# ML estimates

Crystal, Symmetry, System, Theory, Migration energy barrier [eV]
In2GaAs3, No. 119, "As_i diffusion, path: the easiest", ML-HSE06 on a learned potential's paths, 0.5
Gd3Y5O12, No. 230, "Gd_i diffusion, ion charge: 3, path: the easiest", ML-r²SCAN on a learned potential's paths, 1.8
GaVSi7O18, No. 1, "Ga_i diffusion, ion charge: 2, path: the easiest", ML-r²SCAN on a learned potential's paths, 1.2
ZnSiN2, No. 33, "Zn_i diffusion, ion charge: 2, path: the easiest", ML-HSE06 on a learned potential's paths, 0.2
NiBr2, R-3m, "Br migration by the vacancy mechanism, charge: -1, path: the easiest", ML-r²SCAN+U+rVV10 on a learned potential's paths, 1.1
Ti7Co3GeIr4, No. 156, "migration of the titanium vacancy, path: the easiest", ML-r²SCAN on a learned potential's paths, 1.2
Sc3AlC2, No. 194, "migration of the aluminum vacancy, path: the easiest", ML-r²SCAN on a learned potential's paths, 0.8
Na3CoF7, No. 8, "F_i diffusion, ion charge: -1, path: the easiest", ML-r²SCAN+U on a learned potential's paths, 0.5
CdInSbS, No. 160, "S_i diffusion, path: the easiest", ML-HSE06 on a learned potential's paths, 0.5
Sc2Ir3Al, No. 164, "Al_i diffusion, path: the easiest", ML-r²SCAN on a learned potential's paths, 1.2
CoF2, No. 136, "migration of the fluorine vacancy, ion charge: -1, path: the easiest", ML-HSE06 on a learned potential's paths, 0.5
Ni3InAl2, No. 123, "migration of the indium vacancy, path: the easiest", ML-r²SCAN on a learned potential's paths, 0.5
ZnWO4, No. 13, "migration of the zinc vacancy, ion charge: 2, path: the easiest", ML-r²SCAN+U on a learned potential's paths, 1.3
Na2Cd3Si3O10, C2/c, "Si migration by the vacancy mechanism, charge: 3, path: the easiest", ML-HSE06 on a learned potential's paths, 2.0
MgAc2SnN4, No. 121, "migration of the magnesium vacancy, ion charge: 2, path: the easiest", ML-r²SCAN on a learned potential's paths, 2.7
LiIn(CN2)2, Pbcn, "C migration by the vacancy mechanism, charge: 3, path: the easiest", ML-r²SCAN on a learned potential's paths, 1.1
Sb2Te3, No. 166, "migration of the antimony vacancy, ion charge: 3, path: the easiest", ML-HSE06 on a learned potential's paths, 1.2
In7GaP8, No. 216, "Ga_i diffusion, ion charge: 3, path: the easiest", ML-r²SCAN+rVV10 on a learned potential's paths, 1.3
CdInPS, No. 160, "migration of the cadmium vacancy, ion charge: 2, path: the easiest", ML-r²SCAN+rVV10 on a learned potential's paths, 1.0
Ti4Cu5Ge6C, No. 44, "migration of the germanium vacancy, path: the easiest", ML-r²SCAN on a learned potential's paths, 0.7
Ni2CuHgO4, No. 123, "O_i diffusion, ion charge: -2, path: the easiest", ML-r²SCAN on a learned potential's paths, 0.9
NaBr·H2O, No. 63, "Na_i diffusion, ion charge: 1, path: the easiest", ML-r²SCAN on a learned potential's paths, 0.2
BaCr2VO6, No. 63, "migration of the barium vacancy, ion charge: 2, path: the easiest", ML-HSE06 on a learned potential's paths, 1.8
Rh7Bi4Se4, No. 12, "migration of the selenium vacancy, path: the easiest", ML-r²SCAN on a learned potential's paths, 2.5